Surrogate-model predictions

1. ReB₂(101̄0) (rhenium diboride structure) with a K(110) overlayer: ML-estimated r2SCAN+rVV10 (remark: this method has passed no lab check, and failed one on pairs that react) work of separation 1.58 J/m²
2. AlGaN₂(010) [wurtzite (10-10)]/LiCoO₂(101̄4): ML-estimated r2SCAN+rVV10 work of separation 1.27 J/m²